{"formula": "Os(0001) on Li2O(111)", "xc": "ML-r2SCAN+rVV10 with HSE06 band edges", "electron barrier height [eV]": 5.40}
{"formula": "cubic Au (gold)", "sg": "Fm-3m", "case": "single nickel impurity atom", "xc": "ML-r²SCAN", "ΔH_sol (elemental solute reference) [eV]": 0.54}